Estimated by a model fitted to DFT

compound, space group, system, method, remark, result
α-quartz SiO2, P3221, P replacing a Si atom paired with a Cu interstitial, ML-HSE06, shallow levels aren't counted, transition level for +2/0 relative to the VBM 3.85 eV
TiO2, -, "vacancy-mediated Fe_Ti (V_Ti partner) [-4], anatase", ML-estimated HSE06, -, energy barrier for diffusion (excluding formation) 2.17 eV
"hafnon, HfSiO4", -, Al on Hf's site next to Ga on Hf's site, ML-HSE06, -, binding energy (positive if they attract) (between neutral defects) 0.88 eV
WS2, P63/mmc, "Ca atom at an interstitial site carrying total charge +2, bulk 2H", ML-estimated r2SCAN, -, migration barrier 1.41 eV